# Approximate values from a learned model for materials that may not exist (not first-principles results)

With ML-r2SCAN, we obtain for SrYNi2 in P4/mmm a square root of the mean-square Fermi velocity of 5.09 ×10⁵ m/s.
Calculations on Ni2RuLa3 in No. 175 with ML-r2SCAN yield a product of resistivity and electron mean free path along the most favourable axis of 19.1 ×10⁻¹⁶ Ω m².
With ML-r2SCAN+rVV10 with HSE06 band edges, we obtain for the H interstitial in Ag3K3As2 in No. 166 (in the growth that favours it most) (remark: further charges may be stable) a defect formation energy ΔH_D,q (q = 0, E_F = E_V) of 1.92 eV.
With ML-r2SCAN+U, we obtain for Ni2Se5As in No. 15 a magnetic polarization J of 0.019 T.
With ML-HSE06, we obtain for ZnV4O11 in Cm a crystallographic density D_x of 3.63 g/cm^3.
With ML-r2SCAN+rVV10, we obtain for Ta2Be2Ir3O3 in P21/m a net magnetization of 0.000 μB per atom.
Calculations on IrAl2Sc3 in No. 65 with ML-r2SCAN yield a largest principal value of ω_p of 3.01 eV.
With ML-r2SCAN, we obtain for GaY3O6 in No. 148 an average LO phonon energy of 75.5 meV.
Calculations on amorphous Si0.51Al0.4Y0.09O1.76 with ML-r2SCAN+rVV10 (remark: a learned potential made the glass) yield a mean bond length ⟨d⟩ of 1.783 Å.
With ML-HSE06, we obtain for NiK3H5 in No. 12 a RI of 1.71.
With ML-r2SCAN, we obtain for RePr3O7 in No. 63 a zone-center wavenumber ν_LO of the highest longitudinal mode of 746 cm^-1.
With ML-r2SCAN, we obtain for LuBiAl2 in Cmcm a square root of the mean-square Fermi velocity of 7.23 ×10⁵ m/s.